# Approximate values from a learned model for real and hypothetical materials

Cs2HgO2(110) covered by PdSb2(100), coincidence cell 3 was studied in ML-r2SCAN+rVV10 with HSE06 band edges (remark: this method failed a lab check), where its electron Schottky barrier equals 1.3 eV.
K3Sb(10-10) covered by hexagonal C(0001) was studied in ML-r2SCAN+rVV10 with HSE06 band edges (remark: this method failed a lab check), where its electron Schottky barrier equals 0.6 eV.
Within ML-r2SCAN+rVV10 with HSE06 band edges, BaMg2P2(0001) covered by TiRe(100) (remark: this method failed a lab check) is found to have an electron Schottky barrier of 0.1 eV.
RbPrSe2(0001) covered by Hf(0001) was studied in ML-r2SCAN+rVV10 with HSE06 band edges (remark: this method failed a lab check; 4f levels left out), where its electron Schottky barrier equals 2.5 eV.
Within ML-r2SCAN+rVV10 with HSE06 band edges, Cmcm LaRh(010) on F-43m GaSb(100) (remark: this method failed a lab check) is found to have an electron Schottky barrier of 0.5 eV.
Within ML-r2SCAN+rVV10 with HSE06 band edges, SrSiO3(10-1) covered by Au(110) (remark: this method failed a lab check) is found to have an electron Schottky barrier of 2.8 eV.
Within ML-r2SCAN+rVV10 with HSE06 band edges, Sb2Se3(100) covered by PtSe2(0001) (remark: this method failed a lab check) is found to have an electron Schottky barrier of 0.6 eV.
MgMoO4(110) covered by AuSn(10-10) was studied in ML-r2SCAN+rVV10 with HSE06 band edges (remark: this method failed a lab check), where its electron Schottky barrier equals 1.1 eV.
Within ML-r2SCAN+rVV10 with HSE06 band edges, LiI(111) covered by ZrPtGe(001) (remark: this method failed a lab check) is found to have an electron Schottky barrier of 2.3 eV.
Within ML-r2SCAN+rVV10 with HSE06 band edges, KNbO3(100) covered by V(100) (remark: this method failed a lab check) is found to have an electron Schottky barrier of 0.0 eV.
CdCl2(0001) covered by ScNi2(110) was studied in ML-r2SCAN+rVV10 with HSE06 band edges (remark: this method failed a lab check), where its electron Schottky barrier equals 0.3 eV.
Within ML-r2SCAN+rVV10 with HSE06 band edges, P-6m2 MoP(10-11) on C2221 Y3TaO7(100) (remark: this method failed a lab check) is found to have an electron Schottky barrier of 1.8 eV.
Within ML-r2SCAN+rVV10 with HSE06 band edges, Fm-3m Au(110) on P-43m Cu3VS4(110) (remark: this method failed a lab check) is found to have an electron Schottky barrier of 1.0 eV.
Within ML-r2SCAN+rVV10 with HSE06 band edges, NaInS2(10-14) covered by TiN(100) (remark: this method failed a lab check) is found to have an electron Schottky barrier of 0.1 eV.
Sc2O2S(0001) covered by Ti3O(0001) was studied in ML-r2SCAN+rVV10 with HSE06 band edges (remark: this method failed a lab check), where its electron Schottky barrier equals 0.5 eV.
Within ML-r2SCAN+rVV10 with HSE06 band edges, Zn2V2O7(111) covered by TiAl3(112) (remark: this method failed a lab check) is found to have an electron Schottky barrier of 0.4 eV.
BiNbO4(010) covered by LaGa2(10-11) was studied in ML-r2SCAN+rVV10 with HSE06 band edges (remark: this method failed a lab check), where its electron Schottky barrier equals 0.8 eV.
P2O5(100) covered by SrMg(100) was studied in ML-r2SCAN+rVV10 with HSE06 band edges (remark: this method failed a lab check), where its electron Schottky barrier equals 1.4 eV.
BaCO3(001) covered by MoP2(021) was studied in ML-r2SCAN+rVV10 with HSE06 band edges (remark: this method failed a lab check), where its electron Schottky barrier equals 4.2 eV.
CaZn2As2(0001) covered by CrB4(001) was studied in ML-r2SCAN+rVV10 with HSE06 band edges (remark: this method failed a lab check), where its electron Schottky barrier equals 0.8 eV.
Within ML-r2SCAN+rVV10 with HSE06 band edges, P6/mmm NbAu2(10-11) on Fd-3m ZnAl2O4(110) (remark: this method failed a lab check) is found to have an electron Schottky barrier of 2.6 eV.
MgAs4(100) covered by Cu(100) was studied in ML-r2SCAN+rVV10 with HSE06 band edges (remark: this method failed a lab check), where its electron Schottky barrier equals 0.9 eV.
P63/mmc AlTi4N3(0001) on Fm-3m CaTe(100) was studied in ML-r2SCAN+rVV10 with HSE06 band edges (remark: this method failed a lab check), where its electron Schottky barrier equals 0.0 eV.
Within ML-r2SCAN+rVV10 with HSE06 band edges, P63/mmc Hf2S(0001) on Pnma Sr2Ge(100) (remark: this method failed a lab check) is found to have an electron Schottky barrier of 0.2 eV.
SiGe(110) covered by Ir2Si(010) was studied in ML-r2SCAN+rVV10 with HSE06 band edges (remark: this method failed a lab check), where its electron Schottky barrier equals 0.7 eV.
CrGeTe3(0001) covered by Pt2Si(112) was studied in ML-r2SCAN+rVV10 with HSE06 band edges (remark: this method failed a lab check), where its electron Schottky barrier equals 0.3 eV.
Within ML-r2SCAN+rVV10 with HSE06 band edges, P63/mmc PtSn(10-10) on F-43m BN(100), fit 2 (remark: this method failed a lab check) is found to have an electron Schottky barrier of 3.5 eV.
4H SiC(11-20) covered by Pd3S(001) was studied in ML-r2SCAN+rVV10 with HSE06 band edges (remark: this method failed a lab check), where its electron Schottky barrier equals 1.9 eV.
Within ML-r2SCAN+rVV10 with HSE06 band edges, AlN(10-10) covered by Mg(0001), coincidence cell 2 (remark: this method failed a lab check) is found to have an electron Schottky barrier of 2.7 eV.
Within ML-r2SCAN+rVV10 with HSE06 band edges, GeF2(011) covered by Ag3Sn(100) (remark: this method failed a lab check) is found to have an electron Schottky barrier of 2.3 eV.
Im-3m V(111) on F-43m ThNiSn(110) was studied in ML-r2SCAN+rVV10 with HSE06 band edges (remark: this method failed a lab check), where its electron Schottky barrier equals 0.0 eV.
Within ML-r2SCAN+rVV10 with HSE06 band edges, Cmcm YGe(001) on P-3m1 CaCd2As2(0001) (remark: this method failed a lab check) is found to have an electron Schottky barrier of 0.4 eV.